Machine-learning estimates for known or invented materials:

hexagonal CaP(10-10) covered by tetragonal Nb₅Te₄(110) was studied in ML-r²SCAN+rVV10 with HSE06 band edges (remark: this method failed a lab check), where its electron barrier height equals 0.55 eV.